Machine-learning estimates, not calculations

Within ML-estimated r2SCAN+rVV10, the LuRh$_{2}$(111)/InAs(100) interface (remark: this method failed a lab check: work of separation) is found to have a work of separation of 2.57 J/m². Within ML-estimated r2SCAN+rVV10, the KInTe$_{2}$(100)/cubic CuI(111)A interface is found to have a work of separation of 0.36 J/m². Within ML-estimated r2SCAN+rVV10, Os(0001)/Ti-terminated Ti$_{3}$AlC$_{2}$(0001) (remark: this method has passed no lab check, and failed one on pairs that react) is found to have a work of separation of 5.66 J/m². Sn(100) on GeO2(110) (rutile structure) was studied in ML-estimated r2SCAN+rVV10 (remark: this method failed a lab check: a work of adhesion's change between two substrates), where its work of separation equals 0.74 J/m². Within ML-estimated r2SCAN+rVV10, the SrNbO$_{3}$(010)/WSi$_{2}$(001) interface is found to have a work of separation of 2.07 J/m². Within ML-estimated r2SCAN+rVV10, the Ti(0001)/Pb$_{2}$OClF(010) interface (remark: this method failed a lab check: work of separation) is found to have a work of separation of 1.2 J/m². Within ML-estimated r2SCAN+rVV10, the Mo$_{3}$Te$_{4}$(01$\bar{1}$2)/Sc$_{2}$Te$_{3}$(001) interface (remark: this method failed a lab check: work of separation) is found to have a work of separation of 0.46 J/m². Within ML-estimated r2SCAN+rVV10, the TaB(010)/LiZn(100) interface is found to have a work of separation of 3.23 J/m². Within ML-estimated r2SCAN+rVV10, the PtSn$_{2}$(110)/Au(100) interface is found to have a work of separation of 1.91 J/m². the BaF$_{2}$(110)/Sr$_{3}$BiN(110) interface was studied in ML-estimated r2SCAN+rVV10, where its work of separation equals 0.74 J/m². the hexagonal La(0001)/Ag$_{2}$BaS$_{2}$(0001) interface was studied in ML-estimated r2SCAN+rVV10 (remark: this method failed a lab check: work of separation), where its work of separation equals 1.87 J/m². Pm-3m AuZn(110) on Ia-3 Gd2O3(110) was studied in ML-estimated r2SCAN+rVV10 (remark: this method failed a lab check: work of separation), where its work of separation equals 1.04 J/m². the HfB$_{2}$(10$\bar{1}$1)/TiGe$_{2}$(010) interface was studied in ML-estimated r2SCAN+rVV10, where its work of separation equals 2.77 J/m². the HfTe$_{3}$(001)/KMgH$_{3}$(110) interface was studied in ML-estimated r2SCAN+rVV10 (remark: this method failed a lab check: work of separation), where its work of separation equals 0.33 J/m². the SrHg(110)/Ir(111) interface was studied in ML-estimated r2SCAN+rVV10, where its work of separation equals 2.93 J/m². Within ML-estimated r2SCAN+rVV10, the Ti$_{2}$GaC(0001)/SiC$_{2}$N$_{4}$(111) interface (remark: this method failed a lab check: work of separation) is found to have a work of separation of 2.56 J/m². I-42m V3S(110) on Cmcm Nb2B3(111) was studied in ML-estimated r2SCAN+rVV10, where its work of separation equals 3.98 J/m². Within ML-estimated r2SCAN+rVV10, the triclinic HfZrO$_{4}$(001) [baddeleyite (001)]/BiOI(001) interface is found to have a work of separation of 0.21 J/m². the SrPd$_{2}$(111)/Ba$_{2}$PbO$_{4}$(110) interface was studied in ML-estimated r2SCAN+rVV10 (remark: this method failed a lab check: work of separation), where its work of separation equals 1.73 J/m². the Zn(0001)/Si$_{3}$Ge(110) [diamond structure (100)] interface was studied in ML-estimated r2SCAN+rVV10 (remark: this method failed a lab check: work of separation), where its work of separation equals 1.67 J/m². Within ML-estimated r2SCAN+rVV10, the Cu$_{2}$ZnSiS$_{4}$(010)/CuSbS$_{2}$(001) interface is found to have a work of separation of 0.82 J/m². Pt$_{3}$Sn(111)/tetragonal zirconia-type HfO$_{2}$(001) was studied in ML-estimated r2SCAN+rVV10 (remark: this method failed a lab check: a work of adhesion's change between two substrates), where its work of separation equals 0.93 J/m². Within ML-estimated r2SCAN+rVV10, the Bi$_{2}$Ir$_{2}$O$_{7}$(110)/InP(110) interface (remark: this method failed a lab check: work of separation) is found to have a work of separation of 1.67 J/m². Within ML-estimated r2SCAN+rVV10, Mg(0001)/Ti-terminated Ti$_{3}$SiC$_{2}$(0001) (remark: this method has passed no lab check, and failed one on pairs that react) is found to have a work of separation of 2.58 J/m².